Crystal & Method & Remark & Estimated optical gap E$_{opt}$ from Tauc extrapolation [eV] \\
\hline
amorphous NbCaO$_x$N$_y$ (Nb:Ca = 87:13, O:N = 47:53) & ML-r2SCAN with HSE06's shift & a learned potential made the glass; this method failed a lab check & 2.93 \\
amorphous HfTaAlO$_x$N$_y$ (Hf:Ta:Al = 37:35:28, O:N = 95:5) & ML-r2SCAN with HSE06's shift & a learned potential made the glass; this method failed a lab check & 4.48 \\